Estimates, from a fitted model

# ML-estimated bulk modulus [GPa]; ML-estimated melting temperature [K]
MgMn4Ge2P2O14, 115, 1500
CrSb3Y, 79, 1300
KI3 (Pnma, #62), 7.4, 510
Cr2CuMo2S8, 89, 1400
Ir0.42Co0.58, 261, 1800
Co3Ge (I-4, #82), 192, 1300
CInO2, 77, 1300
Cs2PtS15, 13.1, 570
FeNbS4, 53, 1400
La2Sn2S7, 66, 1400
F2 (P63/mmc), 3.87, 76
ErZn3Si, 85, 1300
Ni12Ge7, 173, 1300
EuNiSn3, 62, 1100
Nd33Fe13B18Sn34, 87, 1600
FeAsF, 86, 1200
MoNiSi, 226, 1900
Sr4Si3, 40.8, 1400
Cd0.41Sr0.59O, 104, 1900
KCdZn2H7, 18.0, 510
Y0.92Sr0.08B6, 167, 2600
HRu, 261, 1400
Dy2SnMoO7, 168, 1900
Zn0.74Fe0.18Mg0.08Al1.9502Ga0.0398O4, 211, 2000
PO2, 25.5, 610
CaNi2.82Pd0.18 (R-3m, #166), 112, 1400
Rb4SiO4, 37.2, 1100
Li(FeBi3)4, 58, 740
PrRh4P12 (Im-3, #204), 165, 1700
Ca0.081Mg0.069Mn0.0585Al1.9Fe2.8665Si3O12, 179, 1700
Eu2Ga4O9, 160, 1900
Er4In2O9, 155, 2400